Estimates, from a fitted model

For each compound: ML-estimated thermal conductivity [W/(m K)]; ML-estimated Debye temperature θ_D [K]
S4 Si1 Sr2 1.25, 274
Co5Al2Sb6 7.6, 348
Fe1 P1 Ru1 6.0, 442
Tm0.912Tb0.048Te 8.9, 180
BeSiP2 65, 657
Na2 O8 Pd1 S2 2.75, 306
Sr2Si2P2O11 3.22, 573
GaGeTe3 1.04, 181
Bi1 Dy1 F8 Na2 1.17, 318
Ag1 Br3 Rb2 0.53, 136
K3NbSe4 0.93, 156
Ga3 Ge2 S6 2.38, 266
Cu1 Eu2 Te3 1.21, 176
Co2 Cr3 F9 O3 2.63, 425
GdErLuInSi4O14 [C2/m] 3.39, 475
Ca1.004Mg0.982Ho0.011Si0.0023Ti0.0008C2O6 5.4, 576